Learned estimates of DFT results for known or invented materials (not first-principles results)

trigonal AgScTeSe in P3m1 by ML-hybrid DFT (HSE06) => estimated energy band gap 1.5 eV
ThB2H4WCl12F4 in C2/c by ML-hybrid DFT (HSE06) => estimated energy band gap 2.8 eV
FeAsO2(OH)2 in Pmn21 by ML-hybrid DFT (HSE06) => estimated energy band gap 3.6 eV
rhombohedral BaScSe3 in R3 by ML-hybrid DFT (HSE06) => estimated energy band gap 0.8 eV
rhombohedral Be2Al8SiO16 in R3m by ML-HSEsol => estimated energy band gap 7.2 eV
monoclinic Mg2Sb2O7·2H2O in P2_1/c by ML-hybrid DFT (HSE06) => estimated energy band gap 4.5 eV
triclinic Ba4Ta2Ge3Te18Pb3 in P-1 by ML-hybrid DFT (HSE06) => estimated energy band gap 0.9 eV
triclinic Li7ZnAg3Sb4 in P-1 by ML-G0W0 with spin-orbit coupling => estimated energy band gap 0.8 eV
monoclinic Na2Cr2NpSe6 in C2/m by ML-hybrid DFT (HSE06) => estimated energy band gap 1.6 eV
rhombohedral MgGeTe2 in R-3m by ML-HSE06 with spin-orbit coupling => estimated energy band gap 0.4 eV
Cu3TeS2 in P-6m2 by ML-hybrid DFT (HSE06) => estimated energy band gap 0.0 eV
trigonal Ti11N12 in P-3 by ML-hybrid DFT (HSE06) => estimated energy band gap 0.0 eV
tetragonal AgInSnTe4 in I-4 by ML-DD-r2SCANH with spin-orbit coupling => estimated energy band gap 1.2 eV
orthorhombic Cr15MoSe16 in Fmm2 by ML-hybrid DFT (HSE06) => estimated energy band gap 0.0 eV
orthorhombic CsSr2TaO5 in Immm by ML-hybrid DFT (HSE06) => estimated energy band gap 4.9 eV
tetragonal CrTiVO6 in P4_2nm by ML-hybrid DFT (HSE06) => estimated energy band gap 1.8 eV